Estimated by a model fitted to DFT

cubic FeNi3(110) grown on cubic LiZn(110) | ML-predicted r2SCAN+rVV10 | work of separation: 3.18 J/m²
P63/mmc Mg(0001) on P-3m1 SrMg2Sb2(0001) | ML-predicted r2SCAN+rVV10 (remark: this method failed a lab check: work of separation) | work of separation: 0.68 J/m²
orthorhombic Pt2Ge3(100) grown on cubic BaNbO3(100) | ML-predicted r2SCAN+rVV10 | work of separation: 1.61 J/m²
orthorhombic NbB(001) grown on tetragonal Ta4N5(100) | ML-predicted r2SCAN+rVV10 | work of separation: 3.22 J/m²
cubic HfW2(111) grown on rhombohedral Ni3C(10-14) | ML-predicted r2SCAN+rVV10 | work of separation: 5.58 J/m²
pyrochlore Bi2Ir2O7(110) grown on monoclinic ScTaO4(110) | ML-predicted r2SCAN+rVV10 (remark: this method failed a lab check: work of separation) | work of separation: 2.29 J/m²
monoclinic ZnSiO3(110) grown on orthorhombic FeP2(010) | ML-predicted r2SCAN+rVV10 | work of separation: 1.11 J/m²
film of Ta(110) on AlN(10−10) | ML-predicted r2SCAN+rVV10 (remark: this method failed its lab check) | work of separation: 3.19 J/m²
orthorhombic Y4C5(010) grown on CrB-type TaB(001) | ML-predicted r2SCAN+rVV10 | work of separation: 3.64 J/m²
cubic HfRu(100) grown on HfO2(010) [Pbca] | ML-predicted r2SCAN+rVV10 (remark: this method failed a lab check: work of separation) | work of separation: 3.24 J/m²
Im-3m Mo(110) on Cmcm SrSn(001) | ML-predicted r2SCAN+rVV10 | work of separation: 2.07 J/m²
monoclinic InGa3N4(010) [wurtzite (11-20)] grown on rhombohedral NaN3(01-12) | ML-predicted r2SCAN+rVV10 | work of separation: 0.61 J/m²
P4/mbm Hf3Ge2(100) on P63mc CdSe(10-10) | ML-predicted r2SCAN+rVV10 (remark: this method failed a lab check: work of separation) | work of separation: 2.03 J/m²
rhombohedral PdCoO2(01-15) grown on orthorhombic Cu2GeTe3(010) | ML-predicted r2SCAN+rVV10 | work of separation: 1.53 J/m²
α-Co2Si(100) grown on tetragonal TeO2(100) | ML-predicted r2SCAN+rVV10 (remark: this method failed a lab check: work of separation) | work of separation: 1.75 J/m²
body-centered cubic W(100) grown on hexagonal C(0001) | ML-predicted r2SCAN+rVV10 | work of separation: 1.66 J/m²
3C-Ag(111) grown on monoclinic Ta2O5(100) | ML-predicted r2SCAN+rVV10 (remark: this method failed a lab check: work of separation) | work of separation: 0.71 J/m²
Ta(110) on Si-ended Ti3SiC2(0001) (312 MAX structure) | ML-predicted r2SCAN+rVV10 (remark: this method has passed no lab check, and failed one on pairs that react) | work of separation: 4.98 J/m²
rhombohedral RbLaSe2(10-14) grown on monoclinic LaTaO4(001) | ML-predicted r2SCAN+rVV10 | work of separation: 0.65 J/m²
trigonal TiTe2(0001) grown on cubic BP(111)B | ML-predicted r2SCAN+rVV10 (remark: this method failed a lab check: work of separation) | work of separation: 0.38 J/m²
film of Ir(001) on Ta-ended tungsten carbide-type TaN(0001) | ML-predicted r2SCAN+rVV10 (remark: this method has passed no lab check, and failed one on pairs that react) | work of separation: 6.97 J/m²
tetragonal Ta5Si3(110) grown on orthorhombic CuTe(001) | ML-predicted r2SCAN+rVV10 | work of separation: 1.81 J/m²
hexagonal NiSb(10-11) grown on orthorhombic LaAsTe(001) | ML-predicted r2SCAN+rVV10 (remark: this method failed a lab check: work of separation) | work of separation: 1.4 J/m²
CsCl-type YbPd(110) grown on orthorhombic Nb2C(100) | ML-predicted r2SCAN+rVV10 | work of separation: 2.73 J/m²